According to ML-r2SCAN meta-GGA, crystalline MoLa on amorphous Al2O3 with 4.5 O/nm² between them (remark: a learned potential made the glass; this method failed a lab check) has a metal gate effective work function of 3.01 eV. According to ML-r2SCAN meta-GGA, an AgW electrode on a-Al2O3 (remark: a learned potential made the glass; this method failed a lab check) has a metal gate effective work function of 3.98 eV. At the ML-r2SCAN meta-GGA level, crystalline TiAlN2 on amorphous ZrO2 (remark: a learned potential made the glass; this method failed a lab check) shows a metal gate effective work function of 3.52 eV. At the ML-r2SCAN meta-GGA level, a crystalline Ti3ZrN4 electrode on a-ZrO2, interfacial oxygen 2 nm⁻² (remark: a learned potential made the glass; this method failed a lab check) shows a metal gate effective work function of 3.92 eV. At the ML-r2SCAN meta-GGA level, a largely disordered Bi3Rh electrode on a-HfO2, interfacial oxygen 2 nm⁻² (remark: a learned potential made the glass; this method failed a lab check) shows a metal gate effective work function of 4.74 eV. According to ML-r2SCAN meta-GGA, LuRe on amorphous HfO2 (remark: a learned potential made the glass; this method failed a lab check) has a metal gate effective work function of 3.35 eV. At the ML-r2SCAN meta-GGA level, a crystalline Hf3WC4 electrode on a-HfO2, interfacial oxygen 7 nm⁻² (remark: a learned potential made the glass; this method failed a lab check) shows a metal gate effective work function of 3.81 eV. According to ML-r2SCAN meta-GGA, Mo3Ca on amorphous ZrO2 (remark: a learned potential made the glass; this method failed a lab check) has a metal gate effective work function of 3.55 eV.